1. Bi(0001) on SiO2(111) (α-cristobalite structure): ML-r2SCAN+rVV10 (remark: this method failed a lab check) metal–substrate work of adhesion Wa (not exceeding 2σ_metal) 0.309 J/m^2
2. Mo(110) on CuAlO2(01−12) (delafossite structure): ML-r2SCAN+rVV10 (remark: this method failed a lab check) metal–substrate work of adhesion Wa (not exceeding 2σ_metal) 2.07 J/m^2
3. Ti(0001) on MgF2(110) (rutile structure): ML-r2SCAN+rVV10 (remark: this method failed a lab check) metal–substrate work of adhesion Wa (not exceeding 2σ_metal) 1.12 J/m^2
4. Pb(111) on Mo₂N(101) (anti-anatase structure): ML-r2SCAN+rVV10 (remark: this method failed a lab check) metal–substrate work of adhesion Wa (not exceeding 2σ_metal) 0.93 J/m^2